README: all listed values are machine-learned estimates of what the stated method would give and should not be cited as calculations or measurements. Some random noise has been added.

This section concerns CaF2(110) (fluorite structure) covered first with a sheet density of 1.3e15 B atoms per cm² and then with TiN(001) (remark: not checked against measurements), whose work of separation (relaxed separated slabs minus the joined interface, per unit area, with the impurity on its preferred side) in ML-r²SCAN is about 0.9 J/m^2.
Method: ML-r²SCAN; property: best-site segregation energy (interface minus semiconductor interior); structure: Al at a site normally held by Si at the interface that Si(110) forms with HfN (remark: an idealized interface); value: -1.2 eV.
The interface segregation energy (referenced to the dopant inside the semiconductor, negative if the best interface site attracts it) obtained with ML-r²SCAN for Be substituting for Ge at the Ge(001) face beneath a layer of Sb (arsenic type) (remark: an idealized interface) is -1.00 eV.
With ML-HSE06, the binding energy (positive if they attract) (between neutral defects) for the Ni_Si–Li_Si center in zinc blende Si0.5Ge0.5 (ordered mixed crystal) is 0.6 eV.
Evaluating the relaxed separation work (lower of the values for leaving the impurity on the film or on the substrate) for the Co(0001)/WO3(001) (monoclinic tungsten trioxide structure) junction incorporating 1.3e15 O atoms per square centimetre (remark: this method failed a lab check: a work of adhesion's change between two substrates) with ML-r2SCAN+rVV10 gives 0.5 J/m^2.
The ML-r²SCAN bulk-to-interface segregation energy for S substituting for Ge at the interface that Ge(110) forms with ZrVSi (remark: an idealized interface) is about -3.5 eV.
In the ML-HSE06 description of C on Al's site next to interstitial Na in zinc-blende AlAs (F-43m), the Eb for neutral pair from neutral constituents (energy cost of separating the pair) is 0.19 eV.
Note that the ML-HSE06 binding energy of the added interstitial for the Au_i defect bound to the dopant-decorated vacancy Sn3V in silicon-I (remark: all defects neutral) is 3.2 eV.
ML-HSE06 predicts the incremental binding energy (separate cluster and interstitial minus the combined complex, all neutral) for an interstitial Nb atom added to the dopant-decorated vacancy AsV in elemental silicon to be 2.80 eV.
